Approximate values from a learned model for possibly hypothetical materials (not first-principles results):

When Mg16Sn16BiP31 (C2) is calculated with ML-r2SCAN meta-GGA, the polaronic binding energy of a conduction electron is 9 meV.
When Sr2Pd3Zn5 (P6_3/mmc) is calculated with ML-r2SCAN meta-GGA, the solar absorptance of an opaque sample is 29 %.
We ran ML-r2SCAN meta-GGA on the (11-21) surface of LaCo3Ga2 (P6/mmm) and found that its direction-averaged surface stress (tensile positive) is 1.4 N/m.
When ZrGeAs12S21 (P6_3cm) (at 300 kelvin) is calculated with ML-r²SCAN+rVV10, the median vg (heat carriers) is 1.8 km s⁻¹.
When HgLa2In2S7 (Pbam) is calculated with ML-r2SCAN meta-GGA, the polaron mass for holes is 1.6 mₑ.
We ran ML-HSE06 hybrid DFT on Sb on Ge's site in BaGeSiS4 (P21/m) (remark: further charges may be stable) and found that its (0/-) CTL below the CBM is 1.1 eV.
When SbYInBr6 (P-31c) is calculated with ML-r²SCAN+rVV10 shifted to the HSE06 gap, the Abbe number Vd is 8.
When CdSnAs2 (I-42d) (at 300 kelvin) is calculated with ML-r2SCAN meta-GGA, the median vg (heat carriers) is 2.1 km s⁻¹.
We ran ML-r²SCAN+rVV10 shifted to the HSE06 gap on CsSmS2 (P6_3/mmc) and found that its direct absorption edge (α = 1 μm⁻¹) is 3.6 eV.
When Pt9In2Al (P4/mmm) is calculated with ML-r2SCAN meta-GGA, the lightness (L*) is 85.
When BaMgSrSb2 (Pnma) is calculated with ML-HSE06+D3, the V/N is 33 Å^3/atom.
We ran ML-r2SCAN meta-GGA on TiTaIrAl (F-43m) and found that its polaron mass for holes is 0.8 mₑ.
We ran ML-r2SCAN meta-GGA on Zn24Cu4Pd7Pt (P6/mmm) and found that its ωp,max is 5.9 eV.
We ran ML-r2SCAN meta-GGA on ZnCrPt2 (P4/mmm) and found that its 550 nm reflectance is 60 %.
When Hf2B (Pmna) is calculated with ML-r2SCAN meta-GGA, the DOS at EF with SOC is 0.58 per eV per atom.
We ran ML-DFT (PBEsol) on CuGeIrS4 (Imma) and found that its V/N is 17 Å^3/atom.